Machine-learning estimates for real and hypothetical materials (not first-principles results):

Calculations on LiScHfS4 (Imma) (at 300 K) with ML-r2SCAN yield a C_V of 1.7 MJ/(m³ K).

Calculations on KCoOS (Cmcm) (at 300 K) with ML-r2SCAN yield a C_V of 1.9 MJ/(m³ K).

Calculations on Al2SbAsSe2 (Pnma) (T = 300 K) with ML-r²SCAN+rVV10 yield a C_V of 1.4 MJ/(m³ K).

With ML-r2SCAN, we obtain for NaCuPO4 (P21/c) (at 300 K) a C_V of 2.5 MJ/(m³ K).

With ML-r2SCAN, we obtain for Tl6TeS12 (R-3) (at 300 K) a C_V of 1.5 MJ/(m³ K).

With ML-r²SCAN+rVV10, we obtain for RbLaS2 (R-3m) (at 300 K) a C_V of 1.3 MJ/(m³ K).

Calculations on BaHgTeS (P42/mnm) (T = 300 K) with ML-r²SCAN+rVV10 yield a C_V of 1.2 MJ/(m³ K).

With ML-r2SCAN, we obtain for RaSrP20 (Cmc21) (T = 300 K) a C_V of 1.5 MJ/(m³ K).

With ML-r2SCAN, we obtain for KVO2(IO3)2 (P21/c) (at 300 K) a C_V of 2.0 MJ/(m³ K).

Calculations on ZnCr2NiO8 (P4/nmm) (at 300 K) with ML-r²SCAN+U yield a C_V of 2.5 MJ/(m³ K).

Calculations on PuTiO4 (P2/c) (T = 300 K) with ML-r2SCAN yield a C_V of 2.7 MJ/(m³ K).

Calculations on Sr5Hf3Zr2N10 (Cmc21) (T = 300 K) with ML-r2SCAN yield a C_V of 2.2 MJ/(m³ K).

Calculations on PrBr2 (P63/mmc) (T = 300 K) with ML-r²SCAN+rVV10 yield a C_V of 1.2 MJ/(m³ K).

With ML-r2SCAN, we obtain for Ba10Ca2Hg3Se5O10 (Pmmm) (T = 300 K) a C_V of 1.6 MJ/(m³ K).

With ML-r²SCAN+U, we obtain for Ca2PdWO6 (R3) (at 300 K) a C_V of 2.6 MJ/(m³ K).

With ML-r²SCAN+U, we obtain for Fe2W2MoO12 (P21/c) (T = 300 K) a C_V of 2.0 MJ/(m³ K).

With ML-r²SCAN+rVV10, we obtain for Ca4HgTe5 (R-3m) (T = 300 K) a C_V of 1.3 MJ/(m³ K).

With ML-r2SCAN, we obtain for HoTaSe4 (C2/c) (T = 300 K) a C_V of 1.5 MJ/(m³ K).

With ML-r²SCAN+rVV10, we obtain for Si2GePb6S12 (I41/a) (T = 300 K) a C_V of 1.5 MJ/(m³ K).

With ML-r²SCAN+U, we obtain for LaCr3O6 (Pnma) (T = 300 K) a C_V of 2.7 MJ/(m³ K).

Calculations on MgTi4(AsO4)6 (R-3) (at 300 K) with ML-r2SCAN yield a C_V of 2.2 MJ/(m³ K).

Calculations on BeCd2S3 (Cmc21) (T = 300 K) with ML-r2SCAN yield a C_V of 1.7 MJ/(m³ K).

With ML-r2SCAN, we obtain for BaGd2PtO5 (P4/mbm) (T = 300 K) a C_V of 2.4 MJ/(m³ K).

With ML-r²SCAN+rVV10, we obtain for BaIn2Se2Te2 (Ibam) (T = 300 K) a C_V of 1.2 MJ/(m³ K).